Neural-network predictions for possibly hypothetical materials.

According to ML-r²SCAN+rVV10 with HSE06 band edges, h-YInO3(11-20) grown on monoclinic PbTi3O7(100) has a valence offset (film less substrate) of -0.82 eV.